Estimated by a model fitted to DFT

{"compound": "Pnma Ni3B(011) on I4/mmm Sr3Ti2O7(001)", "method": "ML-estimated r2SCAN+rVV10", "remark": "this method failed a lab check: work of separation", "work of separation W_sep [J m⁻²]": 1.75}
{"compound": "Ca(001) bonded to Ta-terminated aluminium diboride-type TaB2(0001)", "method": "ML-estimated r2SCAN+rVV10", "remark": "this method has passed no lab check, and failed one on pairs that react", "work of separation W_sep [J m⁻²]": 2.06}